Rough figures, taken from calculations and perturbed at random

With approximate HSE06, we obtain for the Ca-Nb pair (Ca(Hf)–Nb(Hf)) in baddeleyite-type HfO2 a transition level above valence band (-2/-3) of 5.22 eV.
With approximate HSE06, we obtain for Mg on Ga's site next to S on O's site in β-Ga2O3 in C2/m a transition level above valence band (+1/-1) of 2.38 eV.
With approximate r2SCAN, we obtain for interstitial N (N(i)) diffusion in SiC in F-43m, No. 216 (3C, neutral charge state, unpaired electrons: 1) a migration barrier (in all three dimensions) of 1.99 eV.